TbHg(100) with a Ta(110) overlayer, fit 4; ML-r2SCAN+rVV10 (remark: this method failed a lab check); interfacial work of separation: 3.2 J m⁻²
CaTiSiO5(100) with a PbF4(001) overlayer; ML-r2SCAN+rVV10 (remark: this method failed a lab check); interfacial work of separation: 1.0 J m⁻²
P63/mmc Sc2O2S(0001) on Cmc21 Sr3Ti2O7(100); ML-r2SCAN+rVV10 (remark: this method failed a lab check); interfacial work of separation: 0.9 J m⁻²
TbTe(100) with a TiAlN2(001) [rock salt (100)] overlayer, fit 2; ML-r2SCAN+rVV10 (remark: this method failed a lab check); interfacial work of separation: 1.0 J m⁻²
I4/mcm Zr2Si(001) on P-3m1 CaMg2N2(10-11), fit 3; ML-r2SCAN+rVV10 (remark: this method failed a lab check); interfacial work of separation: 1.6 J m⁻²
Fm-3m MgSe(100) on R-3m RbYS2(11-20); ML-r2SCAN+rVV10 (remark: this method failed a lab check); interfacial work of separation: 0.6 J m⁻²
InGaO3(0001) with a Cs(110) overlayer; ML-r2SCAN+rVV10 (remark: this method failed a lab check); interfacial work of separation: 1.0 J m⁻²
YCo5(0001) with a TiTc(111) overlayer; ML-r2SCAN+rVV10 (remark: this method failed a lab check); interfacial work of separation: 5.0 J m⁻²
LuN(100) with a PbTe(100) overlayer; ML-r2SCAN+rVV10 (remark: this method failed a lab check); interfacial work of separation: 0.6 J m⁻²
HfC(100) with an YPt2(100) overlayer; ML-r2SCAN+rVV10 (remark: this method failed a lab check); interfacial work of separation: 2.5 J m⁻²
SrN2O6(100) with a Ru2Si(001) overlayer; ML-r2SCAN+rVV10 (remark: this method failed a lab check); interfacial work of separation: 1.0 J m⁻²
Si(110) with a LaSeF(10-14) overlayer; ML-r2SCAN+rVV10 (remark: this method failed a lab check); interfacial work of separation: 1.1 J m⁻²
Ho(10-11) with a Cs2PbCl6(111) overlayer; ML-r2SCAN+rVV10 (remark: this method failed a lab check); interfacial work of separation: 3.7 J m⁻²
CaI2(0001) with a MgTe(10-10) overlayer; ML-r2SCAN+rVV10 (remark: this method failed a lab check); interfacial work of separation: 0.1 J m⁻²
P4/nmm LaOF(100) on P-1 In4Sn3O12(100), fit 2; ML-r2SCAN+rVV10 (remark: this method failed a lab check); interfacial work of separation: 1.6 J m⁻²
Co2AlSi2(01-11) with a KN3(100) overlayer, fit 2; ML-r2SCAN+rVV10 (remark: this method failed a lab check); interfacial work of separation: 0.6 J m⁻²
Pca21 ZrO2(100) on P63mc MgTe(10-10); ML-r2SCAN+rVV10 (remark: this method failed a lab check); interfacial work of separation: 0.8 J m⁻²
Pnma NdRhO3(100) on I4mm BaSrTi2O6(100) [perovskite (110)]; ML-r2SCAN+rVV10 (remark: this method failed a lab check); interfacial work of separation: 3.2 J m⁻²
P-3m1 SiTe2(01-11) on Pnma LaGaO3(110); ML-r2SCAN+rVV10 (remark: this method failed a lab check); interfacial work of separation: 0.7 J m⁻²
rhombohedral InSe(0001) with a Ta2N(11-2-1) overlayer, fit 2; ML-r2SCAN+rVV10 (remark: this method failed a lab check); interfacial work of separation: 1.7 J m⁻²
PbSe(110) with a Zr2Se(110) overlayer; ML-r2SCAN+rVV10 (remark: this method failed a lab check); interfacial work of separation: 2.2 J m⁻²
NbO2(101) with a RbSmO2(0001) overlayer; ML-r2SCAN+rVV10 (remark: this method failed a lab check); interfacial work of separation: 0.4 J m⁻²
Ni5Ge3(001) with a TaS2(0001) overlayer; ML-r2SCAN+rVV10 (remark: this method failed a lab check); interfacial work of separation: 1.6 J m⁻²
Ibam SiSe2(100) on Fd-3m Si(111); ML-r2SCAN+rVV10 (remark: this method failed a lab check); interfacial work of separation: 0.7 J m⁻²